## TiAgAu2P5 in P2_1/m, (0 0 1) surface
ML-r2SCAN results
work function φ: 4.65 eV

## ordered GaAs0.5P0.5 in P-4m2, Si replacing P
ML-DD-RSH-CAM results
remark: further charges may be stable
ε(0/−1) − E_v: 0.06 eV

## Mg7Ta6O24 in P-1
ML-r²SCAN+U results
electron effective mass m*: 8.2 m₀

## As4O7S in P2_1/c, (0 0 1) surface
ML-r²SCAN+rVV10 results
surface energy: 0.16 J m-2

## CoSi2 (111) contact to single-layer PbI2
ML-r²SCAN+rVV10 results
unrelaxed work of separation W_sep: 0.25 J m-2

## BaCa2CdSi2O8 in P-3, Ti replacing Si
ML-DD-RSH-CAM results
remark: further charges may be stable
ε(+1/0) − E_v: 1.69 eV

## SrCa3Si4Sn2Pb2O18 in P4/mmm
ML-r2SCAN results
clamped-ion permittivity ε_∞ computed with the r2SCAN functional: 3.67

## CoNi2Zn3 in P-3m1
ML-r2SCAN results
formation energy: -0.15 eV atom⁻¹

## CuAl2O4 in Imma, neutral Cu vacancy, Cu-rich
ML-r²SCAN+U results
formation energy: 3.17 eV

## crystalline Mo3TaC4 on a-Al2O3
ML-r2SCAN results
remark: a learned potential made the glass; this method failed a lab check
effective work function: 4.13 eV

## Ag2MnSiSe4 in Pc
ML-r2SCAN results
ε_s: 9.3

## Sr2ZnBi5 in I4mm
ML-HSE06 results
predicted E_g: 0.00 eV